formula & symmetry & case & theory & remark & result \\
\hline
β-Ga2O3(-201) contacted by CrB & - & - & ML-r2SCAN meta-GGA & - & interface energy 1.77 J/m² \\
Ru2ErSi & Fm-3m, cubic & - & ML-r2SCAN meta-GGA & without LO-TO splitting & top optical phonon 251 cm-1 \\
4H-SiC(000-1) contacted by IrSn & - & - & ML-r2SCAN with HSE06 band edges & this method failed a lab check & electron barrier 1.35 eV \\
Ba4Ti3O10 & I4/mmm, tetragonal & calcium replacing barium (CaBa), under the most favorable growth conditions for the defect & ML-r2SCAN with HSE06 band edges & further charges may be stable & formation energy with Fermi level in mid gap 0.49 eV \\
ruthenium diboride-type OsB2(110)/Cr(110) interface & - & - & ML-r2SCAN+rVV10 & this method failed a lab check & work of separation 4.68 J/m² \\
amorphous Si-La-Zr-Ca-O (cation ratio Si:La:Zr:Ca = 41:38:12:9) & - & - & ML-r2SCAN+rVV10 & a learned potential made the glass & Young's modulus 81 GPa \\
Ni2Co4Bi3 & Cmce, orthorhombic & - & ML-r2SCAN meta-GGA & - & plasma frequency 2.99 eV \\
amorphous gallium-antimony-tellurium-selenium (22 at.% Ga, 8 at.% Sb, 29 at.% Te and 41 at.% Se) & - & - & ML-HSE06 hybrid DFT & a learned potential made the glass & estimated gap without tail states 1.63 eV \\
ordered CdTe0.5Se0.5 & I-42d, tetragonal & samarium replacing cadmium (SmCd), under the most favorable growth conditions for the defect & ML-r2SCAN+rVV10 with HSE06 band edges & further charges may be stable & formation energy with Fermi level in mid gap 0.95 eV \\
La0.5Y0.5Al0.5In0.5O3/PbZr0.75Sn0.25O3 on LaAl0.5Sc0.5O3(001) & - & - & an ML model of a dielectric-dependent hybrid + spin-orbit coupling & this method failed a lab check & hole barrier from the first layer into the second -0.97 eV \\
GaP–InxAl1−xP (x = 0.625) heterointerface on a (001) GaAs substrate & - & - & ML-HSE06 + spin-orbit coupling & this method failed a lab check & hole barrier from the first layer into the second 0.32 eV \\
Y3SiTe2 & I4/mmm, tetragonal & - & ML-r2SCAN+rVV10 & - & bulk modulus 65 GPa \\
KPtAg & I4/mmm, tetragonal & - & ML-r2SCAN+rVV10 & - & estimated band gap 0.00 eV \\
TiSi2 on ZnSe(001) & - & - & ML-r2SCAN meta-GGA & - & interface energy 0.72 J/m² \\
FeCuNi12B6 & P3, trigonal & Fe_Ni + Ni_Fe antisite pair, charge: 0 & ML-r2SCAN meta-GGA & - & energy to exchange two nearby atoms 0.01 eV \\
KSb2 & C2/m, monoclinic & tungsten replacing antimony (WSb) & ML-r2SCAN+rVV10 with HSE06 band edges & further charges may be stable & transition level above valence band (+1/0) 0.24 eV \\
SrZrxHf1−xO3 (x = 0.75)–CaxPb1−xHfO3 (x = 0.5) heterointerface on a (001) BaHf0.5Sn0.5O3 substrate & - & - & an ML model of a dielectric-dependent hybrid + spin-orbit coupling & this method failed a lab check & hole barrier from the first layer into the second -1.35 eV \\
amorphous Hf-Nb-Al-O (cation ratio Hf:Nb:Al = 49:37:14) & - & - & ML-r2SCAN with HSE06's shift & a learned potential made the glass; this method failed a lab check & estimated Tauc gap 4.36 eV \\
MoSSe monolayer (Se side down)/RhTe2 & - & - & ML-r2SCAN+rVV10 with HSE06 band edges & this method failed a lab check & electron barrier 1.19 eV \\
bilayer V2Te2O7F2 & - & - & ML-r2SCAN+rVV10 & this method failed a lab check & work of separation 0.795 J/m² \\
Li3PO4 & Pmn21, orthorhombic & nitrogen replacing oxygen (NO) & ML-HSE06 hybrid DFT & further charges may be stable & transition level above valence band (0/-1) 3.47 eV \\
Ca8Mg21Ga3Cu8 & Cmmm, orthorhombic & - & ML-r2SCAN meta-GGA & - & energy of formation -0.13 eV/atom \\
Gd2O3 & P-3m1, trigonal & gadolinium vacancy defect (VGd) & ML-r2SCAN with HSE06 band edges & further charges may be stable & transition level above valence band (0/-1) 1.10 eV \\
Cs6AsP3H6O16 & Cm, monoclinic & - & ML-r2SCAN meta-GGA & - & mean electron mass 0.53 m_e \\
CaAl5C2N3 & Cmcm, orthorhombic & - & ML-r2SCAN meta-GGA & - & shear modulus 113 GPa \\
Ga2V2NbS6 & P-62m & - & ML-r2SCAN+rVV10 & - & shear modulus 30.2 GPa \\
Ni8Pt16Ge23Nb & P1 & (001) surface & an ML model of the study of adsorption in HSE06 (starting from r2SCAN's structures) & - & adsorption energy of CO by HSE06 -0.70 eV \\
TlTaB2O6 & Pna21, orthorhombic & - & ML-r2SCAN meta-GGA & - & energy of formation -2.54 eV/atom \\
Mg2Si2As3P & P-1 & Mg on Si's site, in the growth that favours it most & ML-r2SCAN+rVV10 with HSE06 band edges & further charges may be stable & formation energy with Fermi level in mid gap 1.60 eV \\
La2MgPd3Zn4 & P-4m2 & - & ML-r2SCAN meta-GGA & - & plasma frequency 4.36 eV \\
TiY/amorphous SiO2 & - & - & ML-r2SCAN meta-GGA & a learned potential made the glass & unrelaxed work of separation 3.22 J/m² \\
RhSeF & I4mm, tetragonal & - & ML-r2SCAN and HSE06 & - & static permittivity 13.3 \\